Approximate values: calculated results with some random noise added.

Property: work of separation; system: NiSi2(110) with a Bi(0001) overlayer; approximate r²SCAN+rVV10 value: about 0.9 J/m².
The predicted shift of the electron barrier for Sn for Si in the film (site 3, with 5 Ti and 2 Si as neighbours) at a contact of amorphous Ti0.50Si0.50 on Si, sample 23, using approximate r²SCAN (VASP, relaxed, force limit: 0.01), is -0.07 eV.
Approximate r²SCAN+rVV10 predicts the unrelaxed work of separation for WSSe monolayer (S side down) supported on PdTe2 to be 0.5 J/m².
Turning to the PbZrO3(001)/AgAlS2(101) heterojunction, the approximate r²SCAN+rVV10 with HSE06 band edges conduction offset (film less substrate) amounts to -0.88 eV.
With the approximate r2SCAN functional, the metastable transition level above valence band (0/-1) for the carbon–calcium complex (C_{N}–Ca_{Ga}) in hexagonal GaN works out to 0.1 eV.
The approximate HSE06 binding energy (positive if they attract) (between neutral defects) for the carbon–magnesium complex (C_{Ga}–Mg_{Ga}) in wurtzite GaN (P63mc, no. 186) is 4.26 eV.
When the scandium–titanium complex (Sc_{Hf}–Ti_{Hf}) in baddeleyite-type HfO2 is treated with approximate HSE06, the binding energy (positive if they attract) (between neutral defects) is 0.2 eV.
Result for the zinc–vacancy complex (Zn_{Ga}–V_{Ga}) in zinc-blende GaAs (F-43m, no. 216) (remark: Zn_Ga–v_Ga(0) can rearrange into a lower defect; the host may rearrange around Zn_Ga–v_Ga(0); Zn_Ga–v_Ga can rearrange into a lower defect; v_Ga can rearrange into a lower defect), approximate HSE06 level, binding energy (positive if they attract) (between neutral defects): about 0.3 eV.
Within the approximate HSE06 approximation, the binding energy (positive if they attract) (between neutral defects) for the boron–phosphorus complex (B_{Si}–P_{Si}) in zircon-type HfSiO4 takes the value 6.0 eV.
Next is Mo migration by the vacancy mechanism in Ta (Im-3m, bcc, on Ta's site, paired with a vacancy of Ta), where approximate r2SCAN puts the solute-vacancy binding energy (positive if they attract) at 0.09 eV.
What does approximate r2SCAN give for the segregation energy (from the interior of Si0.5Ge0.5) of In in place of Ge or Si at the interface of Si0.5Ge0.5 on Ge(001) (0.78×10¹⁴ per cm²) (remark: the alloy is an ordered stand-in)? -0.12 eV.
We report the approximate HSE06+SOC segregation energy from the bulk for P for Si in the film (site 6, with 9 Ti as neighbours) at a contact of amorphous Ti0.62(Si,Ge)0.38 on Si0.5Ge0.5, sample 1 as -1.6 eV.
The approximate r2SCAN functional places the lowest energy found relative to the nearest pair (charge -1, 5.31 Å apart) for Al on Y's site next to Ca on Y's site in cubic Y2O3 (Ia-3) at about 0.22 eV.
Method: approximate r2SCAN; property: metastable transition level above valence band (-1/-2); structure: the fluorine–hydrogen complex (F_{i}–H_{i}) in m-ZrO2 (remark: F_i–H_i can rearrange into a lower defect); value: 3.0 eV.
Modelling As on Si's site next to interstitial C in diamond cubic Si (Fd-3m) with approximate HSE06, one finds that the binding energy (positive if they attract) (between neutral defects) is about 0.70 eV.
If you need the hole barrier from the first layer into the second for ZnS0.6875Te0.3125/ZnSe0.875Te0.125 on GaAs(001), approximate HSE06+SOC gives about 0.21 eV.
At the approximate r2SCAN level, the upper bound on the migration barrier (in all three dimensions) for migration of the iron interstitial in rutile GeO2 (2+ charge state) (remark: At the highest saddle the closed shell isn't the lowest electronic state; If the spin changes on the way, to 4 unpaired electrons, the barrier in r2SCAN could be as low as 0.62 eV; If the spin changes on the way, to 2 unpaired electrons, the barrier in r2SCAN in the smaller cell could be as low as 1.18 eV) is 3.23 eV.
